Surrogate-model predictions

We ran surrogate HSE06 on Ta on W's site next to interstitial Fe in bulk 2H-WSe2 and found that its binding energy of the neutral pair is 1.79 eV. We ran surrogate HSE06 on a complex of a single Mn atom replacing In and one O atom in place of a host Ga atom at nearest-neighbour separation in InGaZnO4 (P2/m) (an ordered alloy) and found that its association energy for Mn_In(+1) + O_Ga(+1) → Mn_In–O_Ga(+2) is 0.01 eV. We ran ML-HSE06 on the nearest-neighbour pair of B at a site normally held by Si and one Ni atom in place of a host Si atom in 4H-SiC (remark: shallow levels aren't counted) and found that its transition level below conduction band (+1/0) is 3 eV. We ran ML-predicted HSE06 on substitutional Ge on the Mg sublattice next to a Cr interstitial in rock-salt MgO and found that its binding energy (positive if they attract) (between neutral defects) is 1.2 eV. When the C_Zn-N_S pair in sphalerite (ZnS) is calculated with ML-HSE06 (remark: shallow levels aren't counted), the transition level above valence band (+1/-1) is 2.17 eV. When one La atom in place of a host Sn atom with substitutional F on the O site as its nearest neighbour in rutile SnO2 is calculated with estimated HSE06 (remark: shallow levels aren't counted), the +1/0 thermodynamic level (from VBM) is 0.47 eV. We ran ML-predicted HSE06 on a complex of Mg replacing a Mo atom and Ta substituting for Mo in molybdenite (MoS2) (P63/mmc) (remark: shallow levels aren't counted) and found that its ε(-3/-4) referenced to the valence band edge is 1.38 eV. When the C_N-Y_Si pair in β-Si3N4 is calculated with ML-HSE06, the complex binding energy with E_F at mid-gap is -1.02 eV. We ran ML-HSE06 on one Ba atom in place of a host Zr atom as a nearest neighbour of the H interstitial in monoclinic ZrO2 and found that its binding energy (positive if they attract) (Ba_Zr(0) + H_i(+1) → Ba_Zr–H_i(+1)) is 0.43 eV. When the interstitial W atom with charge +1 in HfSiO4 (I41/amd) (zircon-type) is calculated with ML-estimated r2SCAN, the migration energy is 0.85 eV. We ran surrogate HSE06 on Ca on La's site next to interstitial K in rhombohedral LaAlO3 (remark: shallow levels aren't counted) and found that its depth of the +2/+1 level below the CBM is 5.28 eV. We ran surrogate HSE06 on the In monovacancy immediately neighbouring a single Zr atom replacing Ga in CuAu-I ordered InGaAs2 (P-4m2) (an ordered alloy) and found that its binding energy (positive if they attract) (Zr_Ga(+1) + v_In(-2) + e⁻ → Zr_Ga–v_In(-2)) is 0.83 eV. We ran ML-estimated r2SCAN on substitutional P on the O sublattice diffusing with a O vacancy in the -1 charge state in Al2O3 (θ-phase) and found that its migration enthalpy is 4.37 eV. We ran ML-predicted HSE06 on vanadium on the Ge site complexed with O in an interstitial position in zinc-blende Si0.5Ge0.5 (ordered alloy) and found that its binding energy Eb (positive if bound) for neutral pair from neutral constituents is 0.67 eV. When interstitial Be next to interstitial Cr in c-Si is calculated with ML-estimated HSE06, the association energy for Be_i(0) + Cr_i(+1) → Be_i–Cr_i(+1) is 0.85 eV. We ran ML-estimated HSE06 on the Ti-on-Si substitution directly beside a single Ta atom replacing Si in orthorhombic Si2N2O and found that its binding energy (positive if they attract) (Fermi level at the conduction band's bottom) is -0.36 eV. We ran ML-estimated HSE06 on a complex of the oxygen vacancy and a F_i interstitial in β-Ga2O3 (C2/m) (remark: shallow levels aren't counted) and found that its transition level above valence band (+1/-1) is 3.46 eV. We ran estimated HSE06 on the 1NN complex of a single Se atom replacing C with an interstitial H atom in diamond and found that its binding energy of the complex formed via Se_C(0) + H_i(0) → Se_C–H_i(0) is 1.9 eV. When Si on O's site next to interstitial F in α-quartz SiO2 is calculated with ML-estimated HSE06 (remark: shallow levels aren't counted), the thermodynamic +3/+2 level above the valence band is 1.19 eV. We ran ML-estimated HSE06 on a single Ag atom replacing In and As substituting for In on neighbouring sites in bixbyite In2O3 (remark: shallow levels aren't counted) and found that its E(+2/+1) − E_VBM is 0.55 eV. When the vanadium interstitial next to a Si-on-N substitution in h-BN (P63/mmc, #194) is calculated with ML-HSE, the binding energy Eb for Fermi level at the conduction band minimum (positive = bound) is 0.89 eV. We ran estimated HSE06 on Ag on Ge's site next to interstitial Cl in rutile GeO2 and found that its binding energy (positive if they attract) (between neutral defects) is 4.37 eV. We ran estimated HSE06 on a nearest-neighbor pair of interstitial O and an extra, interstitial Mn atom in cubic Y2O3 (Ia-3) (remark: shallow levels aren't counted) and found that its ε(+1/0) referenced to the valence band edge is 2.19 eV. When Ga replacing an In atom beside a Cl_P substitution in zinc-blende InP (F-43m) is calculated with ML-predicted HSE06, the reaction energy gain for Cl_P(0) + Ga_In(0) → Cl_P–Ga_In(0) is 0.33 eV.